Estimates, from a fitted model

For each compound: ML-estimated lattice constant c [ångströms]; ML-estimated enthalpy of formation [eV/atom]; ML-estimated compression modulus [GPa]; ML-estimated highest Raman-active frequency [cm⁻¹]; ML-estimated melting point [K]
Y26In9Ru8 (No. 127): 10.16 -0.50 69 209 1302
VSI (No. 129): 8.77 -0.9 25.4 398 1236
OSiTb (No. 129): 11.70 -2.4 110 536 1983
Cu2Sc2Sn (No. 127): 3.614 -0.51 95 266 1402
YbTi4Al8 (No. 139): 8.51 -0.42 101 369 1679
MnNi3O9Ta2 (No. 164): 10.26 -2.3 177 801 1849
Li3SnCl7 (No. 127): 10.83 -1.6 17.2 399 611
SrTmGeH (No. 156): 7.24 -0.76 52 851 1474
SrTiCo11 (I4/mmm): 5.47 -0.05 132 325 1468
YCNbO6 (No. 136): 7.70 -2.8 116 1516 1662
Ce2O2V (No. 139): 8.95 -2.5 108 405 2177
Fe3Pt5 (No. 123): 4.769 -0.24 234 231 1837
Zn3H2W2O10 (P43212): 9.38 -1.9 78 1922 1117
Li14Sb2(N2O)3 (No. 147): 7.59 -1.0 70 777 1187
MnPt0.2Pd4.8P (No. 123): 7.04 -0.46 158 311 1424
Tl2MgSi2ClO7 (No. 100): 6.86 -2.2 72 1079 1393
Tm2Ni7B3 (No. 191): 7.94 -0.54 175 585 1662
WI3 (R-3m): 17.79 -0.21 16.6 208 866
La3Ni2B2O3 (No. 139): 13.55 -2.0 131 797 1803
Y2P3H3S9 (P63/m): 8.96 -0.9 25.2 1454 853
Tl2NiSnS4 (No. 82): 7.33 -0.45 29.5 366 972
RbCoS2 (No. 166): 15.08 -0.8 40.9 423 1191
NaBaO (No. 119): 12.29 -1.8 21.9 327 1049
SrCuSn4O10 (P4/ncc): 14.27 -2.0 137 771 1721
BaAg2O2 (No. 96): 9.28 -1.3 66 506 1374
V0.82Ta0.07Lu0.03Al1.08 (No. 123): 7.23 -0.29 139 413 1724
Ca3GaP3 (P4/mmm): 9.01 -1.1 56 359 1596
Ba0.05Mg0.95Co6Ge6 (No. 191): 7.09 -0.24 157 365 1292
RbSn2V3O12 (No. 148): 10.73 -2.2 52 982 1394
Ge2Ag3O4 (No. 194): 9.37 -1.0 66 795 1067
GaCuS1.84Pt0.16 (No. 122): 11.77 -0.71 94 387 1384
Rh2Se9I6 (No. 88): 10.94 -0.19 17.2 278 620